# Predictions of a model fitted to DFT for known or invented materials (not first-principles results)

cubic Mg₈Te₃Se₃S₂ (space group No. 200) was studied in ML-r2SCAN+rVV10, where its vibrational free energy (50 K) equals 34 meV/atom.

Within ML-r2SCAN, monoclinic InCuZnO₄ (space group No. 15) is found to have a vibrational free energy (50 K) of 64 meV/atom.

RhTeS (space group F-43m) was studied in ML-r2SCAN, where its vibrational free energy (50 K) equals 32 meV/atom.

hexagonal Ti₂Ge (space group No. 189) was studied in ML-r2SCAN, where its vibrational free energy (50 K) equals 40 meV/atom.